Approximate values from a learned model for known or invented materials.

[ML-r2SCAN+rVV10] Fe2B(001) (I4/mcm) on a FeAl3Si2(110) (Pbcn) substrate (remark: this method failed a lab check): work of separation (WoS) = 3.83 J m⁻²
[ML-DFT-HSE06] CsLi6TaO6 [R-3m]: estimated band gap E_g = 5.82 eV
[ML-r2SCAN+rVV10] Ag(110) contact to 1L ZrNCl: work per unit area to rigidly separate the interface = 0.47 J m⁻²
[ML-DFT-r2SCAN] Sb2NiIn8 [P4/mmm]: plasma energy ħω_p = 5.57 eV
[ML-r2SCAN+rVV10] amorphous Hf75Si25 oxynitride with 18% N (remark: a learned potential made the glass): Young's modulus = 139 GPa
[ML-r2SCAN, averaged at 300 K, over all directions] RaBr2 [Fm-3m]: average hole effective mass = 1.67 m0
[ML-r2SCANh] MnAlO5 [Cc]: static relative permittivity = 7.5
[ML-DFT-r2SCAN] MgCeLi2Se4 [P2/m]: shear modulus μ = 24.6 GPa
[ML-r2SCAN with HSE06's shift] amorphous (HfO2)0.506(Al2O3)0.235(SrO)0.259 (remark: a learned potential made the glass; this method failed a lab check): estimated Tauc gap = 5.69 eV
[ML-r2SCAN+rVV10] C15H13FN2O [P21], (100) surface, from the bulk band edges: ionization potential = 5.36 eV
[ML-r2SCAN with HSE06 band edges] ZrGe/GaN(0001) stack (remark: this method failed a lab check): Schottky barrier Φ_n = 0.92 eV
[ML-DFT-HSE06] LaVO4 [I41/a], V vacancy (remark: further charges may be stable): charge-state transition level (+/0) referenced to the VBM = 2.40 eV
[ML-r2SCAN+rVV10] Pnma CaZrO3(010) on I-42d CuInS2(101) (remark: this method failed a lab check): work of separation (WoS) = 0.89 J m⁻²
[ML-DFT-r2SCAN] RuFe4Mn [F-43m], (111)-oriented surface: work function = 4.49 eV
[ML-DFT-r2SCAN] GaZr2Si [P2_1/m]: plasma energy ħω_p = 3.81 eV
[ML-r2SCAN and HSE06] BaNbP2O8 [C2/m]: electronic contribution to the dielectric constant = 2.93
[ML-r2SCAN with HSE06 band edges] PdCaP2O7 [Imma], N(O) defect (remark: further charges may be stable): charge-state transition level (+/0) referenced to the VBM = 0.01 eV
[ML-DFT-r2SCAN] Pt2MnTe6 [C2/m], neutral V(Pt) defect, in the platinum-rich limit: E_form = 2.26 eV
[ML-DFT-r2SCAN] V [Pm-3n], dilute Ti impurity: dissolution energy from the elemental solute = 0.45 eV
[ML-DFT-HSE06] C9H9ClO3S [P-1]: estimated band gap E_g = 4.28 eV
[ML-DFT-HSE06] amorphous Si0.63Y0.37O0.926N0.592 (remark: a learned potential made the glass): estimated band gap including tail states = 4.40 eV
[ML-DFT-r2SCAN] Co3As2 [P-4m2]: plasma energy ħω_p = 2.59 eV
[ML-DFT-r2SCAN] a-ZrO2 covered by crystalline Rh (remark: a learned potential made the glass; this method failed a lab check): Φ_m,eff = 4.87 eV
[ML-r2SCAN+rVV10] amorphous Si80Ca10Ba10 oxide (remark: a learned potential made the glass): energy of formation = -3.06 eV atom⁻¹